Estimates from a network trained on simulations for possibly hypothetical materials

ML-r2SCAN with HSE06 band edges run on Nb3Pt on N-terminated diamond(110) (remark: this method failed a lab check) finished: barrier height Φ_Bn = 2.7 eV
ML-r2SCAN with HSE06 band edges run on Pd5B2 on a Ge (111) substrate (remark: this method failed a lab check) finished: barrier height Φ_Bn = 0.7 eV
ML-r2SCAN with HSE06 band edges run on RhO2 on an InP (001) substrate (remark: this method failed a lab check) finished: barrier height Φ_Bn = 0.5 eV
ML-r2SCAN with HSE06 band edges run on Ta2B on β-Ga2O3(-201) (remark: this method failed a lab check) finished: barrier height Φ_Bn = -0.2 eV
ML-r2SCAN with HSE06 band edges run on Sc2Pt on a 3C-SiC (110) substrate (remark: this method failed a lab check) finished: barrier height Φ_Bn = 0.5 eV
ML-r2SCAN with HSE06 band edges run on Co2Si on an O-terminated diamond (110) substrate (remark: this method failed a lab check) finished: barrier height Φ_Bn = 3.6 eV
ML-r2SCAN with HSE06 band edges run on IrGa on a ZnO (10-10) substrate (remark: this method failed a lab check) finished: barrier height Φ_Bn = 0.0 eV
ML-r2SCAN with HSE06 band edges run on Ni3Sb on an AlGaAs2 (110) substrate (remark: this method failed a lab check) finished: barrier height Φ_Bn = 0.9 eV
ML-r2SCAN with HSE06 band edges run on RhSi on a SiGe (001) substrate (remark: this method failed a lab check) finished: barrier height Φ_Bn = 0.8 eV
ML-r2SCAN with HSE06 band edges run on Mg on a diamond (110) substrate (remark: this method failed a lab check) finished: barrier height Φ_Bn = 4.2 eV
ML-r2SCAN with HSE06 band edges run on ErSi on a β-Ga2O3 (-201) substrate (remark: this method failed a lab check; 4f levels left out) finished: barrier height Φ_Bn = -0.3 eV
ML-r2SCAN with HSE06 band edges run on La5Si3 on an AlGaN2 (000-1) substrate (remark: this method failed a lab check) finished: barrier height Φ_Bn = 2.1 eV
ML-r2SCAN with HSE06 band edges run on ZrIr2 on c-BN(110) (remark: this method failed a lab check) finished: barrier height Φ_Bn = 2.9 eV
ML-r2SCAN with HSE06 band edges run on YPt2 on c-BN(110) (remark: this method failed a lab check) finished: barrier height Φ_Bn = 2.5 eV
ML-r2SCAN with HSE06 band edges run on HfW2 on ZnSe(001) (remark: this method failed a lab check) finished: barrier height Φ_Bn = 1.1 eV
ML-r2SCAN with HSE06 band edges run on HfSi on a GaN (000-1) substrate (remark: this method failed a lab check) finished: barrier height Φ_Bn = 0.5 eV
ML-r2SCAN with HSE06 band edges run on Zr6FeAl2 on a Ge (111) substrate (remark: this method failed a lab check) finished: barrier height Φ_Bn = 0.5 eV
ML-r2SCAN with HSE06 band edges run on ZrSi2 on a GaN (000-1) substrate (remark: this method failed a lab check) finished: barrier height Φ_Bn = 0.8 eV
ML-r2SCAN with HSE06 band edges run on PdSb2 on a Si (110) substrate (remark: this method failed a lab check) finished: barrier height Φ_Bn = 0.7 eV
ML-r2SCAN with HSE06 band edges run on Cd on a ZnO (10-10) substrate (remark: this method failed a lab check) finished: barrier height Φ_Bn = 0.1 eV
ML-r2SCAN with HSE06 band edges run on PdAs2 on AlN(0001) (remark: this method failed a lab check) finished: barrier height Φ_Bn = 2.2 eV
ML-r2SCAN with HSE06 band edges run on GdB2 on a ZnO (000-1) substrate (remark: this method failed a lab check; 4f levels left out) finished: barrier height Φ_Bn = -0.1 eV
ML-r2SCAN with HSE06 band edges run on Ti3Rh5 on a H-terminated diamond (001) substrate (remark: this method failed a lab check) finished: barrier height Φ_Bn = 4.6 eV
ML-r2SCAN with HSE06 band edges run on MoNi4 on an AlN (000-1) substrate (remark: this method failed a lab check) finished: barrier height Φ_Bn = 3.0 eV
ML-r2SCAN with HSE06 band edges run on Ag3Sn on a Si (001) substrate, with Sr segregation (remark: this method failed a lab check) finished: barrier height Φ_Bn = 0.4 eV
ML-r2SCAN with HSE06 band edges run on TiRh3 on a Si (111) substrate, with Mg segregation (remark: this method failed a lab check) finished: barrier height Φ_Bn = 0.6 eV
ML-r2SCAN with HSE06 band edges run on GdB2 on an AlGaN2 (0001) substrate (remark: this method failed a lab check; 4f levels left out) finished: barrier height Φ_Bn = 1.0 eV
ML-r2SCAN with HSE06 band edges run on ErGa2 on a CdSe (000-1) substrate (remark: this method failed a lab check; 4f levels left out) finished: barrier height Φ_Bn = -0.1 eV
ML-r2SCAN with HSE06 band edges run on Ta5Si3 on an AlGaN2 (10-10) substrate (remark: this method failed a lab check) finished: barrier height Φ_Bn = 1.7 eV
ML-r2SCAN with HSE06 band edges run on LaZn5 on β-Ga2O3(100) (remark: this method failed a lab check) finished: barrier height Φ_Bn = 0.1 eV
ML-r2SCAN with HSE06 band edges run on ZrNi2Si2 on an O-terminated diamond (111) substrate (remark: this method failed a lab check) finished: barrier height Φ_Bn = 3.0 eV
ML-r2SCAN with HSE06 band edges run on HfCo2 on a 4H-SiC (000-1) substrate (remark: this method failed a lab check) finished: barrier height Φ_Bn = 1.4 eV